According to ML-hybrid DFT (HSE06), a (0 0 1) slab of YTiO3F [C2/m] (from the bulk band edges) has an EA of 2.81 eV. According to ML-r²SCAN+U, the (001) surface of Ag4Fe2O5 [P21/c] (from the bulk band edges) has an EA of 4.37 eV. According to ML-DFT (r2SCAN), a (0 0 1) slab of Pb3Sb2O6 [P-1] (from the bulk band edges) has an EA of 2.71 eV. At the ML-hybrid DFT (HSE06) level, the (010) surface of BaTeF6 [Cm] (from the bulk band edges) shows an EA of 1.97 eV.